## amorphous Al55La32Se13 oxide
an ML model of a learned potential results
specific mass: 4.35 g/cm^3

## VS2/single-layer ZrS3 contact
ML-r²SCAN+rVV10 with HSE06 band edges results
remark: this method failed a lab check
electron Schottky barrier: 0.95 eV

## Rh2Ge–H-terminated diamond (100) interface
ML-r²SCAN results
interfacial energy σ: 1.60 J/m²

## tin(IV) selenite (Sn(SeO3)2) (#14), Se interstitial
ML-r²SCAN with HSE06 band edges results
remark: further charges may be stable
(1+/0) charge transition level above the VBM: 2.55 eV

## a-Te11S89 (at.%)
ML-r²SCAN+rVV10 results
remark: a learned potential made the glass
gravimetric density: 2.50 g/cm^3

## P63/mmc Ti2AlN(0001) on F-43m InAs(110)
ML-r²SCAN+rVV10 results
remark: this method failed a lab check
ideal work of separation: 2.89 J/m²

## RaTi3O7 (P21/m)
ML-r²SCAN results
remark: without LO-TO splitting
highest-frequency Γ mode without LO–TO splitting: 866 cm^-1

## Zr2FeB6Pd (#2)
ML-r²SCAN results
plasma frequency: 2.33 eV

## HfNb3Fe3Te4S2 (P63/mmc)
ML-r²SCAN results
bulk modulus: 80 GPa

## Er2B4C (#71), vacancy-mediated C self-diffusion, path: the easiest
ML-r²SCAN on a learned potential's paths results
diffusion barrier: 3.38 eV

## LaPdSn2 (I4/mmm)
ML-r²SCAN+rVV10 results
plasma frequency: 4.13 eV

## ordered B2Se1.5S1.5 (#2)
ML-r²SCAN and PBEsol+U results
high-frequency dielectric constant: 5.51

## P0.9Ga0.1O2.4 deposited on single-layer WSe2
ML-r²SCAN with hybrid band edges results
remark: a learned potential made the glass; this method failed a lab check
conduction band offset (insulator relative to the semiconductor): 1.67 eV

## BiVO4 (I41/amd), interstitial Bi, in the growth that favours it most
ML-r²SCAN with HSE06 band edges results
remark: further charges may be stable
defect formation enthalpy with the Fermi energy at midgap: 0.99 eV

## Rb3HgTe2PdCl17 (#146)
ML-r²SCAN+rVV10 results
estimated band-gap energy: 1.68 eV

## ErNiSb (110) [F-43m]/ZrO2 (110) [Pca21] interface, fit 2
ML-r²SCAN+rVV10 with HSE06 band edges results
remark: 4f levels left out
valence band offset (film relative to the substrate): 4.21 eV